Estimated by a model fitted to DFT

[surrogate r²SCAN+rVV10] t-HfO2(100)/Li2Se(111) interface: work of separation = 1.36 J/m²
[surrogate r²SCAN+rVV10] CuAu(001)/BaAgSb(0001) interface (remark: this method failed a lab check: work of separation): work of separation = 0.84 J/m²
[surrogate r²SCAN+rVV10] AlTi4N3(0001)/LuMg(100) interface: work of separation = 3.05 J/m²
[surrogate r²SCAN+rVV10] LiBr(110)/TlBr(110) interface: work of separation = 0.58 J/m²